Estimates, from a fitted model

ML-estimated band gap [eV]
MnF4 2.61
BaGa2SiSe6 2.82
Lu2TeO2 2.02
LiGdTe2 1.74
PtCuO3 1.42
Cs2Cd2.9Sr0.1B16O28 4.67
LiSm2SnO6 4.66
NaMgScSiS5 2.97
hexagonal BaMg2AlN3 (space group P63/mmc) 2.89
Ge2Sb1.84P0.16Te4Se 0.61
ZrSiTe4 0.76
Sn3SbS4Br 1.55
tetragonal Cu3As0.5Sb0.5S4 (space group I-42m) 1.02
K0.7Cs0.3I 5.75
Nb3BiS9 0.86
NbAlGa4Se8S2 2.03